Wherever a method is named below, the value is a machine-learned estimate of what it would give, not a calculation or measurement. Some random noise has been added.

For Ca (001) on B-terminated ZrB₂ (0001) (aluminium diboride type) with chlorine at 1.00 monolayer coverage between them (remark: not checked against measurements), the film-substrate work of separation (including relaxation, with the impurity remaining on the surface where it is more stable) expected from ML-estimated DFT-r2SCAN is 2.7 J m⁻².
For Cu (111) on SrF₂ (110) (fluorite type) with chlorine impurities at 2.1e14 cm⁻² trapped beneath the film (remark: this method failed a lab check: a work of adhesion's change between two substrates), ML-estimated r²SCAN+rVV10 gives the interfacial work of separation (both surfaces relaxed, impurity retained by the one that binds it more strongly) as 0.3 J m⁻².
Estimated work of separation (relaxed separated slabs minus the joined interface, per unit area, with the impurity on its preferred side) for the Pd (111)-on-WO₃ (010) (monoclinic tungsten trioxide type) interface carrying boron at 0.35 monolayer coverage (remark: not checked against measurements) (ML-estimated DFT-r2SCAN): about 1.2 J m⁻².
Within the ML-estimated r²SCAN+rVV10 approximation, the relaxed work of adhesion for Sn (100)/B-terminated ZrB₂ (0001) (aluminium diboride type) with silicon at a coverage of 0.58 ML between film and substrate (remark: this method has passed no lab check, and failed one on pairs that react) takes the value 1.26 J m⁻².
Next is SnO₂ (110) (rutile type) covered first with carbon at 11.6 atoms per nm² and then with Ag (001) (remark: not checked against measurements), where ML-estimated DFT-r2SCAN puts the work of separation at 0.1 J m⁻².
Checked the ML-estimated r²SCAN+rVV10 relaxed work of separation for Cu (111) on HfO₂ (1̄11) (baddeleyite structure) with oxygen at 10.3 atoms per nm² trapped beneath the film (remark: this method failed a lab check: a work of adhesion's change between two substrates) and got 1.12 J m⁻².
In the ML-estimated DFT-r2SCAN description of the CoAl (110)/B-terminated ScB₂ (0001) (aluminium diboride type) junction incorporating 14.1 atoms of sulfur per square nanometre (remark: not checked against measurements), the relaxed interfacial work of separation is 2.4 J m⁻².
This section concerns TaB (111) (CrB type) covered first with 5.9e14 atoms/cm² of chlorine and then with La (111) (remark: not checked against measurements), whose work of separation after relaxation in ML-estimated DFT-r2SCAN is 1.88 J m⁻².
Within ML-estimated r²SCAN+rVV10, the interfacial work of separation for VN (110) (rock salt type) covered first with 2.8 nitrogen atoms per square nanometre and then with Au (001) (remark: this method has passed no lab check, and failed one on pairs that react) comes to 1.54 J m⁻².
Method: ML-estimated r²SCAN+rVV10; property: relaxed work of separation (impurity left on the energetically preferred surface); structure: Sr (001) bonded to SnO (001) (litharge type) with 3.5e14 atoms/cm² of silicon in between (remark: this method failed a lab check: a work of adhesion's change between two substrates); value: about 0.6 J m⁻².
Within ML-estimated r²SCAN+rVV10, the film-substrate work of separation (including relaxation, with the impurity remaining on the surface where it is more stable) for an overlayer of Pd (001) on TiN (001) (rock salt type) with hydrogen at 0.22 monolayer coverage at the buried interface (remark: this method has passed no lab check, and failed one on pairs that react) comes to 2.6 J m⁻².
For the work of separation after relaxation of C-terminated Ti₃AlC (111) (antiperovskite type) covered first with 0.58 ML of chlorine and then with Ta (110) (remark: this method has passed no lab check, and failed one on pairs that react), ML-estimated r²SCAN+rVV10 yields about 0.6 J m⁻².
Turning to Ti (0001) bonded to CaF₂ (111) (fluorite type) with 0.83 ML of magnesium in between (remark: not checked against measurements), the ML-estimated DFT-r2SCAN relaxed adhesion energy (work per area to split the interface, minimized over which surface keeps the impurity) amounts to about 0.71 J m⁻².
Entry for the Mo (110)/Ga₂O₃ (100) (β-gallia structure) interface after the addition of 5.7e14 atoms/cm² of boron (remark: this method failed a lab check: a work of adhesion's change between two substrates): ML-estimated r²SCAN+rVV10 relaxed adhesion energy (work per area to split the interface, minimized over which surface keeps the impurity) = about 1.4 J m⁻².
ML-estimated r²SCAN+rVV10 relaxed work of adhesion for Cu (111) deposited over 8.4e14 nitrogen atoms per square centimetre on NiGe (011) (MnP type) (remark: this method has passed no lab check, and failed one on pairs that react): about 1.79 J m⁻².
The ML-estimated DFT-r2SCAN prediction for the impurity-modified work of separation of a film of Pd (111) on In₂O₃ (112̄0) (corundum structure) with carbon at a coverage of 0.21 ML at the interface (remark: not checked against measurements) is 1.3 J m⁻².
ML-estimated r²SCAN+rVV10 predicts the interfacial work of separation (both surfaces relaxed, impurity retained by the one that binds it more strongly) for the Rh (001)/ZnAl₂O₄ (001) (spinel type) boundary decorated with 3.1 atoms of phosphorus per square nanometre (remark: this method failed a lab check: a work of adhesion's change between two substrates) to be 1.4 J m⁻².
Within ML-estimated r²SCAN+rVV10, the work of adhesion (energy per area to part the interface into relaxed surfaces, leaving the impurity where the energy is lower) for Sn (100) on B-terminated ScB₂ (112̄1) (aluminium diboride type) with zirconium at a dose of 1.2e15 cm^-2 where the two meet (remark: this method has passed no lab check, and failed one on pairs that react) comes to 2.80 J m⁻².
